A: Ge<sub>0.33</sub>Sn<sub>0.67</sub>Bi<sub>2</sub>S<sub>4</sub> (R-3m, no. 166) has an ML-estimated lattice constant a of 4.17 ångströms.
A: Sr<sub>0.53</sub>La<sub>0.47</sub>FeO<sub>2.988</sub> (Pm-3m, no. 221) has an ML-estimated lattice constant a of 4.00 ångströms.